Q: What does ML-DFT (r2SCAN) give for a neutral boron-site vacancy (VB) in B4AsP3 (space group Pmn21, no. 31) (B-rich growth conditions)?
A: The E_f is 3.29 eV.

Q: What does ML-DFT (r2SCAN) give for the Cr6Ge2Co (01-12) surface (space group P-3m1, no. 164)?
A: The workfunction is 4.39 eV.

Task: estimate the ML-r2SCAN+rVV10 result for BiTbCaSrO6 (space group Fmm2, no. 42).
Answer: electron effective mass 0.61 m₀

Task: estimate the ML-r2SCAN+U result for C2H3KN4O4 (space group P21/c, no. 14).
Answer: m_h* 15.6 m₀

Q: What does ML-DD-RSH-CAM give for a nitrogen-site vacancy (VN) in CuLi4NBr2 (space group Immm, no. 71) (remark: further charges may be stable)?
A: The (+/0) CTL above the VBM is 3.05 eV.

Q: What does ML-r2SCAN+rVV10 with HSE06 band edges give for Cmcm YGe(001) on a P63/m Ba4Ta2O9(0001) substrate (remark: this method failed a lab check)?
A: The Φ_Bn is 1.47 eV.

Q: What does ML-DFT (r2SCAN) give for Ru6GaCrSc4 (space group Pmm2, no. 25)?
A: The modulus of rigidity (G) is 69 GPa.

Task: estimate the ML model of the study of adsorption in HSE06 (starting from r2SCAN's structures) result for the GaPtZr (210) surface (space group Pnma, no. 62).
Answer: O adsorption energy (HSE06) -1.59 eV